Surrogate-model predictions

P21 Te2O5(100) on Fddd RuAl2(001)
functional: ML-r2SCAN+rVV10
ideal work of separation: 3.2 J/m^2

C2/m CuAl(11-2) on Imm2 Cu2SnTe3(010)
functional: ML-r2SCAN+rVV10
ideal work of separation: 1.4 J/m^2

Hf₂Si(211) on a Co₂B(110) substrate
functional: ML-r2SCAN+rVV10
ideal work of separation: 4.7 J/m^2

I-42d CdGeAs2(100) on Fm-3m CrN(100)
functional: ML-r2SCAN+rVV10
ideal work of separation: 1 J/m^2

Sc₅Ge₃(101̄0) on a LaOCl(001) substrate
functional: ML-r2SCAN+rVV10
remark: this method failed a lab check: work of separation
ideal work of separation: 0.8 J/m^2

Im-3m K(111) on Cmcm TaB(111)
functional: ML-r2SCAN+rVV10
ideal work of separation: 1.1 J/m^2

ZrIr₃(100) on a MgF₂(110) substrate
functional: ML-r2SCAN+rVV10
remark: this method failed a lab check: work of separation
ideal work of separation: 0.9 J/m^2

ZrPtGe(100) on a HfW₂(100) substrate
functional: ML-r2SCAN+rVV10
ideal work of separation: 4.1 J/m^2

Pm-3m HoTl(110) on I4/mmm Y2BiO2(101)
functional: ML-r2SCAN+rVV10
ideal work of separation: 1.6 J/m^2

rutile-type TiO₂(101)–Zn(0001) interface
functional: ML-r2SCAN+rVV10
remark: this method failed a lab check: a work of adhesion's change between two substrates
ideal work of separation: 0.7 J/m^2

Co₂MnGa(100) on a SrSnO₃(101) substrate
functional: ML-r2SCAN+rVV10
remark: this method failed a lab check: work of separation
ideal work of separation: 2.7 J/m^2

CrSBr(001) on a ThS₂(011) substrate
functional: ML-r2SCAN+rVV10
ideal work of separation: 0.3 J/m^2

TiB(001) on a Ta₃Al₂C(100) substrate
functional: ML-r2SCAN+rVV10
ideal work of separation: 4.6 J/m^2

Ti(101̄1) on a MgB₂(101̄1) substrate
functional: ML-r2SCAN+rVV10
ideal work of separation: 4 J/m^2

TaNi₂(001) on a BeO₂H₂(001) substrate
functional: ML-r2SCAN+rVV10
remark: this method failed a lab check: work of separation
ideal work of separation: 0.9 J/m^2

Pm-3m NdCd(100) on Fd-3m LiGa(100)
functional: ML-r2SCAN+rVV10
ideal work of separation: 1.8 J/m^2